Estimated by a model fitted to DFT

| Crystal | Theory | Remark | Work of separation [J/m²] |
|---|---|---|---|
| Pm-3m TiTc(110) on P63/mmc K3Bi(10-10) | estimated r²SCAN+rVV10 | this method failed a lab check: work of separation | 0.85 |